These calculated values have been blurred a little, so none is exact

* corundum (alumina), C_O–C_O complex: approximate HSE06 (remark: a level of C_O–C_O may be missing) transition level above valence band (0/-1) 4.44 eV
* HZO (Pc, #7), La_Hf–W_Hf complex, ordered alloy phase: approximate HSE06 transition level above valence band (-1/-2) 4.77 eV
* 4H-silicon carbide, Al_Si–B_C complex: approximate HSE06 binding energy (positive if they attract) (Al_Si(0) + B_C(+1) + 3 h⁺ → Al_Si–B_C(+4)) 1.14 eV
* monoclinic zirconia (P2_1/c, #14), Sr_Zr–V_O complex: approximate HSE06 (remark: the host may rearrange around Sr_Zr–v_O(+2); the host may rearrange around Sr_Zr(0)) binding energy (positive if they attract) (Sr_Zr(0) + v_O(+2) → Sr_Zr–v_O(+2)) 0.99 eV
* wurtzite aluminum nitride (P6_3mc, #186), C_N–Y_Al complex: approximate HSE06 binding energy (positive if they attract) (C_N(-1) + Y_Al(0) → C_N–Y_Al(-1)) -0.19 eV
* low quartz (silica), F_O–Hf_Si complex: approximate HSE06 binding energy (positive if they attract) (F_O(+1) + Hf_Si(0) → F_O–Hf_Si(+1)) 0.73 eV
* hexagonal boron nitride, Si_B–V_B complex: approximate HSE06 (remark: v_B can rearrange into a lower defect) binding energy (positive if they attract) (Si_B(0) + v_B(-2) → Si_B–v_B(-2)) 2.55 eV
* monoclinic hafnium oxide (P2_1/c, #14), Mg_Hf–W_Hf complex: approximate HSE06 (remark: some electrons of W_Hf(-3) may be the host's own) binding energy (positive if they attract) (Fermi level at the conduction band's bottom) -0.58 eV